Rough figures, taken from calculations and perturbed at random

| formula | space group | system | method | remark | result |
|---|---|---|---|---|---|
| hcp titanium | - | vacancy-assisted diffusion of substitutional Ge on Ti sites | approximate r2SCAN meta-GGA | - | migration barrier (within the (0 0 1) plane) 1.05 eV |
| Si | Fd-3m | Hf migration by the interstitial mechanism, diamond-cubic, charge +1, unpaired electrons: 3 | approximate HSE06 hybrid DFT | If the spin changes on the way, to 1 unpaired electrons, the barrier in r2SCAN could be as low as 2.18 eV; If the spin changes on the way, to 1 unpaired electrons, the barrier in HSE06 could be as low as 2.21 eV | migration barrier (in all three dimensions) 2.72 eV |
| Y3Al5O12 | Ia-3d | C migration by the vacancy mechanism, garnet, on O's site, paired with a vacancy of O, charge 0 | approximate HSE06 hybrid DFT | - | migration barrier (in all three dimensions) 3.13 eV |
| zircon-type hafnium silicate | - | migration of the N interstitial, q = +3 | approximate r2SCAN meta-GGA | - | migration barrier (in all three dimensions) 2.37 eV |